Machine-learning estimates, not calculations

At the ML-r2SCAN+rVV10 level, the scheelite-type SrZnF4(001)/monoclinic La2Si2O7(011) interface shows a work of separation of 1.14 J/m². According to ML-r2SCAN+rVV10, the orthorhombic YAlO3(001)/rhombohedral LaAlO3(10-14) interface has a work of separation of 3.79 J/m².